crystal & space group & case & functional & result \\
\hline
CsBe$_2$YF$_8$ & R$\bar{3}$m & - & ML-DFT-r2SCAN & hole effective mass 15 m0 \\
ordered In$_{0.25}$Ga$_{0.75}$P & I$\bar{4}$2m & - & ML-DFT-r2SCAN & hole effective mass 0.5 m0 \\
LiNb$_4$Ag$_3$Mo$_4$Se$_{24}$ & P$\bar{3}$1c & - & ML-DFT-r2SCAN & hole effective mass 1.8 m0 \\
Sr$_3$B$_8$HClO$_{15}$ & Imm2 & - & ML-DFT-r2SCAN & hole effective mass 6 m0 \\
Sr$_2$PoMoO$_6$ & I4/mmm & - & ML-r²SCAN+U & hole effective mass 0.7 m0 \\
Dy9S8F11 & C2/m & - & ML-r²SCAN+rVV10 & hole effective mass 1.0 m0 \\
NaGdCe$_2$O$_6$ & P4/nbm & - & ML-DFT-r2SCAN & hole effective mass 2.3 m0 \\
Li$_5$V$_3$O$_6$F$_2$ & Pmma & - & ML-r²SCAN+U & hole effective mass 4 m0 \\
Cs$_3$VFeBrO$_5$ & R3 & - & ML-r²SCAN+U & hole effective mass 19 m0 \\
CuF$_2$·2H$_2$O & C2/m & - & ML-r²SCAN+U & hole effective mass 9 m0 \\
Rb$_3$P$_2$Br$_9$ & P$\bar{3}$m1 & carriers: holes & ML-HSE06 with spin-orbit coupling where it matters, averaged at 300 K, over all directions & average hole effective mass (HSE06) 0.7 m0 \\
C$_{11}$H$_{14}$BrNO$_2$ & P$\bar{1}$ & - & ML-r²SCAN+rVV10 & hole effective mass 9 m0 \\
LiLuHf$_4$Zr$_{15}$O$_{39}$ & P1 & - & ML-DFT-r2SCAN & hole effective mass 9 m0 \\
KAuS$_5$ & Ibam & - & ML-DFT-r2SCAN & hole effective mass 2.3 m0 \\
RbSb$_2$S$_4$ & P$\bar{1}$ & - & ML-r²SCAN+rVV10 & hole effective mass 1.2 m0 \\
GdIrCl$_6$ & P$\bar{4}$2$_1$m & - & ML-r²SCAN+U+rVV10 & hole effective mass 4 m0 \\